compound; functional; remark; refractive index at 633 nm
amorphous Si26.7B4.9Al3.1O65.3; ML-r²SCAN with HSE06's shift; "a learned potential made the glass; this method failed a lab check"; 1.467
amorphous Sn21Si6.9In4.8Ga1.7O65.6; ML-r²SCAN with HSE06's shift; "a learned potential made the glass; this method failed a lab check"; 1.946
amorphous Pd53Ti30Si17 oxide; ML-r²SCAN with HSE06's shift; "a learned potential made the glass; this method failed a lab check"; 2.136
amorphous Hf18.5Al15.5Ca3O63.1; ML-r²SCAN with HSE06's shift; "a learned potential made the glass; this method failed a lab check"; 1.916
amorphous Si31Ge2.3O66.7; ML-r²SCAN with HSE06's shift; "a learned potential made the glass; this method failed a lab check"; 1.472
amorphous Si22.7P6.6Al3.6O67.2; ML-r²SCAN with HSE06's shift; "a learned potential made the glass; this method failed a lab check"; 1.478
amorphous Al54Ga46 oxide; ML-r²SCAN with HSE06's shift; "a learned potential made the glass; this method failed a lab check"; 1.771
amorphous Al36.8Bi3.2O60; ML-r²SCAN with HSE06's shift; "a learned potential made the glass; this method failed a lab check"; 1.762